Rough figures, taken from calculations and perturbed at random

Compound & System & Theory & Result \\
\hline
zircon (ZrSiO4) & substitutional Al on the Si site as a nearest neighbour of Al on the Si sublattice & approximate HSE06 & charge-conserving binding energy for Al_Si(-1) + Al_Si(-1) → Al_Si–Al_Si(-2) -0.21 eV \\
silicon & extra O atom between lattice sites paired with a single P atom replacing Si at nearest-neighbour distance & approximate HSE06 & binding energy (Fermi level at the valence band's top) 0.22 eV \\